Machine-learning estimates, not calculations

## LaGa2(0001) on LaNi2(111)
surrogate r²SCAN+rVV10 results
separation work: 2.3 J m-2

## Cd(0001) on top of α-cristobalite-structured SiO2(101)
surrogate r²SCAN+rVV10 results
remark: this method failed a lab check: a work of adhesion's change between two substrates
ideal work of separation (W_sep): 0.3 J m-2